Surrogate-model predictions

* LaB6(111)/Cr(110) interface: estimated r²SCAN+rVV10 (remark: this method has passed no lab check, and failed one on pairs that react) work of separation W_sep 3.12 J m⁻²